Surrogate-model predictions

According to estimated r2SCAN+rVV10, NdSe (100) [Fm-3m] covered by BaNb7O9 (001) [P4/mmm] has a work of separation of 2 J/m².

According to estimated r2SCAN+rVV10, Fd-3m ScNi2(100) on Fm-3m Rb2O(100) (remark: this method failed a lab check: work of separation) has a work of separation of 2.06 J/m².

According to estimated r2SCAN+rVV10, Ca3SnO (100) [Pm-3m] covered by InSb (100) [F-43m] has a work of separation of 1.05 J/m².

According to estimated r2SCAN+rVV10, MoGe2 (001) [Pnma] covered by ZrB2 (0001) [P6/mmm] has a work of separation of 4 J/m².

At the estimated r2SCAN+rVV10 level, WTe2 (001) [Pmn2_1] covered by ThN (100) [Fm-3m] shows a work of separation of 1.24 J/m².

According to estimated r2SCAN+rVV10, F-43m SiGe(110) on P21/m In6S7(100) has a work of separation of 1.6 J/m².

According to estimated r2SCAN+rVV10, CuPN2 (100) [I-42d] covered by SmSI (0001) [R-3m] has a work of separation of 0.38 J/m².

According to estimated r2SCAN+rVV10, P-3m1 HfS2(0001) on Fm-3m Rb2Te(111) has a work of separation of 0.29 J/m².

At the estimated r2SCAN+rVV10 level, Zr(0001) on LiGaO2(010) (β-NaFeO2 structure) (remark: this method failed a lab check: a work of adhesion's change between two substrates) shows a work of separation of 3.38 J/m².

At the estimated r2SCAN+rVV10 level, BaAu2P4 (111) [Fddd] covered by Sb2S3 (100) [Pnma] shows a work of separation of 0.85 J/m².

At the estimated r2SCAN+rVV10 level, ZnSe (110) [F-43m] covered by AgAlTe2 (101) [I-42d] shows a work of separation of 0.3 J/m².

At the estimated r2SCAN+rVV10 level, SrSnO3 (101) [Pnma] covered by InP (100) [F-43m] shows a work of separation of 1.43 J/m².

According to estimated r2SCAN+rVV10, Ru(0001) on SiO2(110) (rutile structure) (remark: this method failed a lab check: a work of adhesion's change between two substrates) has a work of separation of 1.18 J/m².

According to estimated r2SCAN+rVV10, LiCl (100) [Fm-3m] covered by PdTe2 (0001) [P-3m1] (remark: this method failed a lab check: work of separation) has a work of separation of 0.23 J/m².

According to estimated r2SCAN+rVV10, Pmmn CuTe(001) on P42/mnm MgF2(100) (remark: this method failed a lab check: work of separation) has a work of separation of 0.21 J/m².

According to estimated r2SCAN+rVV10, CuInSe2 (110) [I-42d] covered by ScPt3 (100) [Pm-3m] (remark: this method failed a lab check: work of separation) has a work of separation of 1.92 J/m².

At the estimated r2SCAN+rVV10 level, Bi (01-15) [R-3m] covered by NbN (100) [Fm-3m] shows a work of separation of 0.91 J/m².

According to estimated r2SCAN+rVV10, Pnma SrTa2O6(001) on Pnma YAlO3(001) has a work of separation of 1.73 J/m².

At the estimated r2SCAN+rVV10 level, TiB (101) [Pnma] covered by YGa2 (10-11) [P6/mmm] shows a work of separation of 3.05 J/m².

According to estimated r2SCAN+rVV10, Al (001) deposited on SrMoO4 (001) (remark: this method failed a lab check: a work of adhesion's change between two substrates) has a work of separation of 0.58 J/m².

At the estimated r2SCAN+rVV10 level, Fe(110) on NbO(110) (niobium monoxide structure) (remark: this method has passed no lab check, and failed one on pairs that react) shows a work of separation of 3.51 J/m².

According to estimated r2SCAN+rVV10, BeTe (110) [F-43m] covered by Ba3SnO (110) [Pm-3m] (remark: this method failed a lab check: work of separation) has a work of separation of 0.63 J/m².

At the estimated r2SCAN+rVV10 level, SrBi2Ta2O9 (100) [Cmc2_1] covered by AlInP2 (001) [P-4m2] [zincblende (100)] shows a work of separation of 1.33 J/m².

At the estimated r2SCAN+rVV10 level, Ti3AlC2 (0001) [P6_3/mmc] covered by IrGe4 (10-10) [P3_121] shows a work of separation of 4 J/m².